Estimated by a model fitted to DFT

P63/mmc NiSb(0001) on F-43m ZnS(110) by ML-estimated r2SCAN+rVV10 (remark: this method failed a lab check: work of separation) -> work of separation 1.5 J m⁻²
Y₃Ge₄ (001) on a PtSn (101̄1) substrate by ML-estimated r2SCAN+rVV10 -> work of separation 2.7 J m⁻²
Mo₂C (010) on a LiO (0001) substrate by ML-estimated r2SCAN+rVV10 (remark: this method failed a lab check: work of separation) -> work of separation 3.2 J m⁻²
YB₁₂ (111) on a ZrB₁₂ (111) substrate by ML-estimated r2SCAN+rVV10 -> work of separation 5.6 J m⁻²
Ti₂GaC (0001) on a Li₂Te (111) substrate by ML-estimated r2SCAN+rVV10 (remark: this method failed a lab check: work of separation) -> work of separation 1.3 J m⁻²
ScPd₃ (111) on a VTc (111) substrate by ML-estimated r2SCAN+rVV10 -> work of separation 3.6 J m⁻²
P63/mmc Be(0001) on I41md NbAs(101) by ML-estimated r2SCAN+rVV10 -> work of separation 2.7 J m⁻²
Ti₂AlN (0001) on a PtSe₂ (0001) substrate by ML-estimated r2SCAN+rVV10 -> work of separation 2.8 J m⁻²
Rh (111)/SnO₂ (110) interface by ML-estimated r2SCAN+rVV10 (remark: this method failed a lab check: a work of adhesion's change between two substrates) -> work of separation 1.8 J m⁻²
Cu (100) on a ZnSb₂O₆ (100) substrate by ML-estimated r2SCAN+rVV10 (remark: this method failed a lab check: work of separation) -> work of separation 1.7 J m⁻²
MgCu₂ (110) on a CaZn₂As₂ (101̄1) substrate by ML-estimated r2SCAN+rVV10 (remark: this method failed a lab check: work of separation) -> work of separation 1.6 J m⁻²
MoP (0001) on a Ti₂InN (0001) substrate by ML-estimated r2SCAN+rVV10 -> work of separation 5.2 J m⁻²
Ta₂N (112̄1̄) on an OsAs₂ (010) substrate by ML-estimated r2SCAN+rVV10 (remark: this method failed a lab check: work of separation) -> work of separation 3.3 J m⁻²
WN (101̄0) on a SiC (110) [F4̄3m] substrate by ML-estimated r2SCAN+rVV10 (remark: this method failed a lab check: work of separation) -> work of separation 1.9 J m⁻²
MnPt (110) on a NbSi₂ (0001) substrate by ML-estimated r2SCAN+rVV10 -> work of separation 3.7 J m⁻²
YP (100) on a WC (112̄0) substrate by ML-estimated r2SCAN+rVV10 -> work of separation 2.2 J m⁻²
P213 FeSi(110) on Pm-3m KHgF3(110) by ML-estimated r2SCAN+rVV10 -> work of separation 2.5 J m⁻²
I4/m Hf5Te4(100) on R-3m Bi2GeTe4(0001) by ML-estimated r2SCAN+rVV10 (remark: this method failed a lab check: work of separation) -> work of separation 0.4 J m⁻²
TiSi₂ (010) [Cmcm] on a MgGeN₂ (010) substrate by ML-estimated r2SCAN+rVV10 (remark: this method failed a lab check: work of separation) -> work of separation 2.1 J m⁻²
Hf₂Si (211) on a Mo (110) substrate by ML-estimated r2SCAN+rVV10 -> work of separation 4.9 J m⁻²
Ni₃Ge (110) on a Bi₄Si₃O₁₂ (110) substrate by ML-estimated r2SCAN+rVV10 (remark: this method failed a lab check: work of separation) -> work of separation 1.5 J m⁻²
LaS (100) on an YB₂ (112̄0) substrate by ML-estimated r2SCAN+rVV10 -> work of separation 1.5 J m⁻²
Y₂Ti₂O₇ (100) on a SiO₂ (001) [P4₁2₁2] substrate by ML-estimated r2SCAN+rVV10 -> work of separation 2.4 J m⁻²
CoAl (100) on a Mg₃Nb₆O₁₁ (0001) substrate by ML-estimated r2SCAN+rVV10 (remark: this method failed a lab check: work of separation) -> work of separation 1.7 J m⁻²
P42/n Zr3Si(100) on Cmcm YSi(001) by ML-estimated r2SCAN+rVV10 -> work of separation 2.5 J m⁻²
Imma BaAg2(011) on R-3m NaScO2(0001) by ML-estimated r2SCAN+rVV10 (remark: this method failed a lab check: work of separation) -> work of separation 1 J m⁻²
hexagonal NbN (101̄0) on a BaZrO₃ (100) substrate by ML-estimated r2SCAN+rVV10 (remark: this method failed a lab check: work of separation) -> work of separation 1.8 J m⁻²
PdTe₂ (0001) on a V₃Sb (111) substrate by ML-estimated r2SCAN+rVV10 -> work of separation 2.9 J m⁻²
HfRu (100) on a ScNi₂ (111) substrate by ML-estimated r2SCAN+rVV10 -> work of separation 4.6 J m⁻²
PdAs₂ (110) on a LaMg₂ (110) substrate by ML-estimated r2SCAN+rVV10 -> work of separation 3 J m⁻²
bcc W (110) on a P (010) substrate by ML-estimated r2SCAN+rVV10 (remark: this method failed a lab check: work of separation) -> work of separation 2.9 J m⁻²
Tl (0001)/ScB₂ (101̄1) interface by ML-estimated r2SCAN+rVV10 (remark: this method has passed no lab check, and failed one on pairs that react) -> work of separation 1.5 J m⁻²